# Neural-network predictions

With ML-r²SCAN+D3, we obtain for amorphous Se-As-Te-Ga (20 at.% As, 16 at.% Te and 14 at.% Ga, balance Se) (remark: a learned potential made the glass) an energy of formation (E_form) of -0.17 eV/atom. Calculations on amorphous Si-Se-Te (11 at.% Se and 4 at.% Te, balance Si) with ML-r²SCAN+D3 (remark: a learned potential made the glass) yield an energy of formation (E_form) of -0.29 eV/atom. With ML-r²SCAN+D3, we obtain for amorphous Te-Si-Se-Ge (31 at.% Si, 28 at.% Se and 7 at.% Ge, balance Te) (remark: a learned potential made the glass) an energy of formation (E_form) of -0.14 eV/atom. Calculations on amorphous As66Mg22Sr12 oxide with ML-DFT (r2SCAN) (remark: a learned potential made the glass) yield an energy of formation (E_form) of -2.25 eV/atom. Calculations on amorphous Ge-Te-Sb-Se (35 at.% Te, 22 at.% Sb and 5 at.% Se, balance Ge) with ML-r²SCAN+D3 (remark: a learned potential made the glass) yield an energy of formation (E_form) of 0.04 eV/atom. Calculations on amorphous Se-Ge-As (18 at.% Ge and 5 at.% As, balance Se) with ML-r²SCAN+D3 (remark: a learned potential made the glass) yield an energy of formation (E_form) of -0.08 eV/atom. With ML-DFT (r2SCAN), we obtain for amorphous Si56Mg39Ti5 oxynitride with 9% N (remark: a learned potential made the glass) an energy of formation (E_form) of -2.75 eV/atom. Calculations on amorphous As-Sb-S-Se (31 at.% Sb, 17 at.% S and 17 at.% Se, balance As) with ML-r²SCAN+D3 (remark: a learned potential made the glass) yield an energy of formation (E_form) of -0.02 eV/atom.